Estimates from a network trained on simulations for real and hypothetical materials

Task: estimate the ML-r2SCAN result for a NbGe2 contact to GaP(100).
Answer: interface energy 1.2 J/m²

Q: What does ML-r2SCAN give for a Sc3Si5 contact to diamond(110)?
A: The interface energy is 3.4 J/m².

Q: What does ML-r2SCAN give for a PdH contact to O-terminated diamond(111)?
A: The interface energy is -3.8 J/m².

Task: estimate the ML-r2SCAN result for a Ta2Se contact to c-BN(001).
Answer: interface energy 3.5 J/m²

Q: What does ML-r2SCAN give for AuAl2 on Si(110), with segregated P?
A: The interface energy is 0.9 J/m².

Q: What does ML-r2SCAN give for a ScNi2Ga contact to ZnTe(001)?
A: The interface energy is 0.0 J/m².

Q: What does ML-r2SCAN give for a TiSb2 contact to InAs(110)?
A: The interface energy is 0.8 J/m².

Q: What does ML-r2SCAN give for Zr5Te4 on β-Ga2O3(001)?
A: The interface energy is -2.5 J/m².

Q: What does ML-r2SCAN give for a FeSn contact to InAlAs2(001)?
A: The interface energy is 1.3 J/m².

Q: What does ML-r2SCAN give for a Ta5Sb4 contact to β-Ga2O3(001)?
A: The interface energy is 0.1 J/m².

Task: estimate the ML-r2SCAN result for a HfMo2 contact to InP(110).
Answer: interface energy 0.1 J/m²

Task: estimate the ML-r2SCAN result for a LaSn3 contact to InAlAs2(110).
Answer: interface energy 0.2 J/m²

Q: What does ML-r2SCAN give for Ru2P on InGaAs2(110)?
A: The interface energy is 0.9 J/m².

Task: estimate the ML-r2SCAN result for a RuSb contact to 3C-SiC(110).
Answer: interface energy 1.8 J/m²

Task: estimate the ML-r2SCAN result for a PtCoO2 contact to AlGaN2(0001).
Answer: interface energy -2.2 J/m²

Q: What does ML-r2SCAN give for a NiSi2 contact to c-BN(110)?
A: The interface energy is 3.5 J/m².

Task: estimate the ML-r2SCAN result for a V3Si contact to c-BN(001).
Answer: interface energy 3.4 J/m²

Task: estimate the ML-r2SCAN result for a NbAu2 contact to CdTe(001).
Answer: interface energy 1.0 J/m²

Task: estimate the ML-r2SCAN result for TaPd2 on Cd2SeTe(001).
Answer: interface energy 0.8 J/m²

Task: estimate the ML-r2SCAN result for Zr6FeAl2 on β-Ga2O3(100).
Answer: interface energy -3.3 J/m²

Q: What does ML-r2SCAN give for Re on Si(001), with segregated Cl?
A: The interface energy is 1.1 J/m².

Task: estimate the ML-r2SCAN result for a Hf contact to BP(001).
Answer: interface energy -0.1 J/m²

Q: What does ML-r2SCAN give for a Rh2Ge contact to AlN(10-10)?
A: The interface energy is 2.3 J/m².

Q: What does ML-r2SCAN give for a Ho contact to InGaAs2(001)?
A: The interface energy is -3.6 J/m².

Task: estimate the ML-r2SCAN result for a SnP3 contact to InP(100).
Answer: interface energy 0.6 J/m²

Task: estimate the ML-r2SCAN result for MgIn on Si(001).
Answer: interface energy 0.8 J/m²

Task: estimate the ML-r2SCAN result for a ZrIr2 contact to AlGaAs2(001).
Answer: interface energy 0.8 J/m²

Task: estimate the ML-r2SCAN result for an In contact to AlGaSb2(110).
Answer: interface energy 0.3 J/m²

Task: estimate the ML-r2SCAN result for a V5Si3 contact to 6H-SiC(000-1).
Answer: interface energy 2.7 J/m²

Q: What does ML-r2SCAN give for a ZrTe3 contact to Ga2AsP(001)?
A: The interface energy is 0.5 J/m².

Q: What does ML-r2SCAN give for a ZrPd3 contact to AlGaSb2(110)?
A: The interface energy is 0.6 J/m².

Task: estimate the ML-r2SCAN result for VNi3 on O-terminated diamond(110).
Answer: interface energy -1.4 J/m²